This document contains no calculations or measurements, only machine-learned estimates of what each named method would give. Some random noise has been added.

In estimated DFT-HSE06, the incremental interstitial binding energy associated with an extra Mn atom between lattice sites added to the vacancy-centred Te2V cluster in α-germanium (remark: all defects neutral) is 2.9 eV.
The capture energy (drop in energy on adding one neutral interstitial to the neutral cluster) obtained with estimated DFT-HSE06 for the Ni interstitial attached to the As3V complex in diamond cubic Si (#227) is about 3.0 eV.
Result for the N interstitial added to a cluster of three Sn substituted next to a vacancy in diamond-cubic Ge (remark: all defects neutral), estimated DFT-HSE06 level, interstitial trapping energy: 3.2 eV.
The estimated DFT-HSE06 number for the association energy (energy released on pairing) for neutral defects of interstitial Ta next to interstitial Zn in diamond cubic Si (Fd-3m) is 1.2 eV.
Based on estimated DFT-HSE06, the binding energy of the complex for neutral pair from neutral constituents (energy released on pairing) for the titanium–vacancy pair (V<sub>Ge</sub>–Ti<sub>Ge</sub>) in α-germanium is estimated at 1.68 eV.
System: a complex of the vanadium interstitial and the copper interstitial in zinc-blende Si0.5Ge0.5 (ordered alloy phase); functional: estimated DFT-HSE06; binding energy for neutral defects (energy cost of separating the pair): about 1.0 eV.
For the binding energy (positive if they attract) (between neutral defects) of interstitial Na next to interstitial S in zinc-blende SiGe (F-43m, an ordered alloy), estimated DFT-HSE06 yields about 1.2 eV.
Evaluating the incremental interstitial binding energy for the complex formed when the Cu interstitial joins a monovacancy with four Sn substituted in its first shell in Ge (remark: all defects neutral) with estimated DFT-HSE06 gives about 1.69 eV.
Note that the estimated DFT-HSE06 binding energy (positive if they attract) (between neutral defects) for Zn in an interstitial position next to a F substitutional (Zn<sub>i</sub>–F<sub>Si</sub>) in Si is about 3.5 eV.
In the estimated DFT-HSE06 description of a N interstitial defect neighboring Zr on the Ge site (N$_{\mathrm{i}}$–Zr$_{\mathrm{Ge}}$) in zinc-blende Si$_{0.5}$Ge$_{0.5}$ (ordered alloy structure), the binding energy E$_b$ (neutral pair from neutral constituents, positive means attraction) is 2.52 eV.
Modelling the dopant-decorated vacancy Sb3V in diamond-cubic Ge (Fd-3m) with an extra Na atom between lattice sites attached (remark: all defects neutral) with estimated DFT-HSE06, one finds that the incremental interstitial binding energy is 0.89 eV.
Turning to substitutional W complexed with the Mo interstitial in diamond cubic Si, the estimated DFT-HSE06 Eb for neutral pair from neutral constituents (positive means attraction) amounts to 2.07 eV.
We report the estimated DFT-HSE06 trapping energy (energy released when the neutral cluster binds one more neutral interstitial) for the complex formed when an extra Hf atom between lattice sites joins a cluster of three Al substituted next to a vacancy in diamond-cubic Ge as about 1.9 eV.
